Rough figures, taken from calculations and perturbed at random

Calculations on the C_S-V_W pair in tungstenite (WS2) in P63/mmc with approximate HSE06 yield a ε(-1/-2) referenced to the valence band edge of 0.56 eV.
Calculations on the In_Hf-Nb_Hf complex in monoclinic HfO2 with approximate HSE06 yield a transition level below conduction band (+1/0) of 5.16 eV.
Calculations on Y on Zr's site next to a vacancy of O in zircon, ZrSiO4 with approximate HSE06 yield a binding energy for Y_Zr(-1) + v_O(+2) → Y_Zr–v_O(+1) of 0.6 eV.
With approximate HSE06, we obtain for the N_O-Zn_Ga complex in crystalline InGaZnO4, with Ga and Zn ordered in rows a binding energy for E_F pinned at the conduction band's bottom of -0.55 eV.
Calculations on B at a site normally held by Al in the first coordination shell of Be substituting for Al in wurtzite AlN with approximate HSE06 (remark: the host may rearrange around B_Al–Be_Al(+1)) yield a binding energy (positive if they attract) (B_Al(+1) + Be_Al(0) → B_Al–Be_Al(+1)) of -0.25 eV.
Calculations on the Ag_Ir-V_Ir pair in Ir in Fm-3m (fcc) with approximate r2SCAN yield a rate-limiting migration barrier (in all three dimensions) of 2.65 eV.
With approximate HSE06, we obtain for Hf on Zr's site next to Si on Zr's site in baddeleyite (ZrO2) (remark: some electrons of Hf_Zr–Si_Zr(-2) may be the host's own) a -1/-2 charge-state transition energy above the VBM of 4.17 eV.
Calculations on the nearest-neighbour pair of C on the O sublattice and the Cl-on-O substitution in alpha-Al2O3 in R-3c with approximate HSE06 (remark: C_O–Cl_O(+4) may not be converged; the host may rearrange around C_O–Cl_O(+4)) yield a binding energy of the pair in charge state +4 of -0.49 eV.
Calculations on the O_F–V_F complex, q = 0 in CaF2 in Fm-3m (fluorite-type) with approximate r2SCAN yield a kinetic barrier to long-range diffusion (in all three dimensions) of 0.98 eV.
With approximate HSE06, we obtain for substitutional Sc on the Si sublattice in 4H-SiC a thermodynamic 0/-1 level above the valence band of 0.69 eV.
With approximate HSE06, we obtain for a nearest-neighbor pair of Si replacing a Ga atom and a Si atom occupying a Ga site in CuAu-I ordered InGaAs2 in P-4m2 (an ordered alloy) (remark: Si_Ga–Si_Ga(+2) can rearrange into a lower defect) an energy gain upon Si_Ga(+1) + Si_Ga(+1) → Si_Ga–Si_Ga(+2) of -0.45 eV.
Calculations on the 1NN complex of As at a site normally held by Ga with substitutional Mg on the Ga site in zinc-blende GaAs in F-43m with approximate HSE06 yield a binding energy of the -1 complex of 0.4 eV.
With approximate r2SCAN, we obtain for Cl_Te with a neighbouring V_Te carrying total charge +3 in zinc-blende ZnTe (remark: The guest and the vacancy have formal charges of one sign, so they may repel, and be kept together only by the definition; The lowest form's or the saddle's largest moves, in the smaller cell and then in HSE06, add up to over 0.8 Å, so HSE06's value is less sure) a hopping barrier for long-range diffusion (in all three dimensions) of 1.99 eV.
With approximate HSE06, we obtain for a nearest-neighbor pair of a H atom at an interstitial site and a vacant O site in cubic Sc2O3 in Ia-3 a binding energy (positive if they attract) (v_O(+2) + H_i(+1) → v_O–H_i(+3)) of -0.1 eV.
With approximate HSE06, we obtain for interstitially diffusing Sn in the +2 charge state in WSe2 in P63/mmc (bulk 2H) (remark: r2SCAN's barrier changed by -0.26 eV from the smaller supercell to the larger, so it may not be converged in the cell's size) an activation energy for migration (within the (0 0 1) plane) of 1.19 eV.
With approximate HSE06, we obtain for the Be_Ga substitutional defect next to one Mn atom in place of a host Ga atom in wurtzite GaN a binding energy for E_F pinned at mid-gap of -0.11 eV.
With approximate HSE06, we obtain for Al on Ge's site in quartz-type GeO2 a ε(0/-1) − E_V of 1.55 eV.
With approximate HSE06, we obtain for a vacant O site with the Al-on-Ti substitution as its nearest neighbour in antiferrodistortive SrTiO3 (remark: sensitive to the host's soft mode; the perfect host can distort, which the reference lacks) a binding energy associated with Al_Ti(0) + v_O(+2) → Al_Ti–v_O(+2) of 0.09 eV.
With approximate HSE06, we obtain for a C atom occupying a La site in hexagonal La2O3 in P-3m1 (remark: C_La(-5) may not be converged; C_La can rearrange into a lower defect; the host may rearrange around C_La(-5); the host may rearrange around C_La(-4)) a ε(-4/-5) − E_V of 4.32 eV.
Calculations on an extra, interstitial O atom beside a F interstitial in germanium with approximate HSE06 yield a binding energy (Fermi level at the valence band's top) of 0.54 eV.
Calculations on In at a site normally held by Sn and the In-on-Sn substitution side by side in rutile SnO2 with approximate HSE06 yield a thermodynamic charge transition level (-1/-2) from the valence band of 1.21 eV.
With approximate HSE06, we obtain for the first-neighbour pair formed by F at a site normally held by O and substitutional P on the Si site in hafnon (HfSiO4) (remark: the host may rearrange around F_O(-1); some electrons of P_Si(-3) may be the host's own) a stabilization energy of the pair in F_O(-1) + P_Si(-3) → F_O–P_Si(-4) of 0.89 eV.
With approximate HSE06, we obtain for the 1NN complex of a vacancy left by a missing Mg atom with substitutional Li on the Mg site in B1 MgO (remark: the host may rearrange around Li_Mg–v_Mg(+1)) a reaction energy gain for Li_Mg(0) + v_Mg(+1) → Li_Mg–v_Mg(+1) of 0.85 eV.
Calculations on a Zn_In substitution next to a fluorine interstitial in bixbyite In2O3 with approximate HSE06 (remark: Zn_In–F_i can rearrange into a lower defect) yield a ε(-1/-2) referenced to the valence band edge of 1.56 eV.
With approximate HSE06, we obtain for Ge at an Y site next to a N atom occupying an O site in cubic Y2O3 in Ia-3 a binding energy (positive if they attract) (Ge_Y(-1) + N_O(-1) → Ge_Y–N_O(-2)) of 0.34 eV.
With approximate r2SCAN, we obtain for B_Si + V_Si complex in NiSi2 (fluorite-type) a kinetic barrier to long-range diffusion (in all three dimensions) of 1.69 eV.
With approximate HSE06, we obtain for the Re_Mo substitutional defect in the first coordination shell of one Se atom in place of a host S atom in 2H-MoS2 in P63/mmc (remark: the donor level of Re_Mo is probably too deep) a binding energy in the neutral charge state of 0.25 eV.
With approximate HSE06, we obtain for the La_Hf-W_Hf complex in HfZrO4 in Pc (an ordered alloy) a thermodynamic charge transition level (+1/0) from the valence band of 3.47 eV.
With approximate r2SCAN, we obtain for P atom at an interstitial site in charge state +5 in Ga2O3 in C2/m (β-phase) (remark: In r2SCAN a form with the displaced host atom further from the guest, or the host further rearranged, lies up to 0.2 eV below the lowest compact form) a long-range migration barrier (along [0 1 0]) of 2.6 eV.
With approximate HSE06, we obtain for the S interstitial [0] in wurtzite ZnO a hopping barrier for long-range diffusion (in all three dimensions) of 0.65 eV.
With approximate r2SCAN, we obtain for Hf on interstitial sites carrying total charge +2 in Si3N4 (β-phase, unpaired electrons: 2) a migration energy (along [0 0 1]) of 0.66 eV.
With approximate r2SCAN, we obtain for H atom at an interstitial site [+1] in SnO in P4/nmm (tetragonal) a migration barrier (within the (0 0 1) plane) of 0.28 eV.